Calculated results with some random noise added

polar orthorhombic HfO2 (Pca21), La_Hf-Ta_Hf complex by approximate HSE06 (remark: some electrons of La_Hf–Ta_Hf(-4) may be the host's own; La_Hf–Ta_Hf(-4) may not be converged; some electrons of La_Hf–Ta_Hf(-5) may be the host's own; La_Hf–Ta_Hf(-5) may not be converged) -> -4/-5 charge-state transition energy above the VBM 5.82 eV
hexagonal La2O3 (P-3m1), complex of nitrogen at an oxygen site and zirconium in place of one lanthanum atom by approximate HSE06 (remark: the host may rearrange around N_O–Zr_La(+6); N_O–Zr_La(+6) may not be converged; the host may rearrange around N_O–Zr_La(+5); N_O–Zr_La(+5) may not be converged) -> ε(+6/+5) referenced to the valence band edge 1.27 eV
monoclinic Ga2O3, Zr substituting for Ga and a single Li atom replacing Ga on neighbouring sites by approximate HSE06 -> +2/+1 level relative to the VBM 0.37 eV
quartz (SiO2) (P3221), interstitial fluorine beside an aluminum atom occupying a silicon site by approximate HSE06 (remark: Al_Si–F_i(0) can rearrange into a lower defect; Al_Si–F_i can rearrange into a lower defect) -> energy of the +1/0 transition above the valence band top -0.01 eV